| crystal | symmetry | case | method | remark | result |
|---|---|---|---|---|---|
| amorphous As13Ga9Sb16S45Te17 | - | - | ML-r2SCAN+D3 | a learned potential made the glass | estimated energy gap excluding band tails 1.42 eV |
| Ag(001)/TaSi2(0001) interface | - | - | ML-r2SCAN+rVV10 | this method failed a lab check | W_sep 2.32 J m-2 |
| monoclinic InB2P3 | Cc, #9 | In_B defect, growth conditions giving the lowest defect formation energy | ML-r2SCAN with HSE06 band edges | further charges may be stable | defect formation energy at mid-gap 1.64 eV |
| ZrB2(10-11) [P6/mmm] grown on BaAl2Te4(100) [P4/nbm] | - | - | ML-r2SCAN+rVV10 | this method failed a lab check | W_sep 0.79 J m-2 |
| Ta7VCu4Se24 | Cmmm | (081) surface | ML-RPBE | - | energy of oxygen adsorption with the revised Perdew–Burke–Ernzerhof (RPBE) functional 1.24 eV |
| rhombohedral As8Se9 | R-3m, #166 | (As_Se + Se_As) defect complex, charge: 0 | ML-r2SCAN+rVV10 | - | close anti-site pair energy 0.38 eV |
| AgAu2O4 | I41/a | (123) surface | ML-r2SCAN | - | ionization potential (IP) 6.29 eV |
| orthorhombic K2MnS2 | Ibam, #72 | - | ML-HSE06 | - | estimated energy gap 3.69 eV |
| a-La27.7Si8Ti2.3O62 | - | - | ML-HSE06 | a learned potential made the glass | estimated band gap including tail states 5.08 eV |
| Ga0.0625Al0.9375P/GaP, coherently strained to (001)-oriented GaAs | - | - | ML-HSE06 + SOC | this method failed a lab check | conduction band step from Al0.9375Ga0.0625P to GaP 0.30 eV |
| double perovskite Ba2TmNbO6 | - | Zr_Tm defect | ML-r2SCAN with HSE06 band edges | further charges may be stable; 4f levels left out | (+/0) thermodynamic transition level above the valence band edge 4.16 eV |
| cubic ThIr3(111) surface | Pm-3m, #221 | - | ML-r2SCAN | - | work function 3.87 eV |
| orthorhombic La5Mn2Al3(110) surface | Cmcm, #63 | - | ML-r2SCAN | - | work function 2.69 eV |
| triclinic Si14H21OsO4 | P-1, #2 | - | ML-r2SCAN+rVV10 | - | me* 5.9 m_e |
| TaNb3VCr4 | C2/m | (110) surface | ML-r2SCAN+rVV10 | - | surface energy 3.09 J m-2 |
| Ge/amorphous Sr0.6La0.4O1.2 interface | - | - | ML-r2SCAN with hybrid band edges | a learned potential made the glass; this method failed a lab check | conduction band step from Ge to Sr0.6La0.4O1.2 2.12 eV |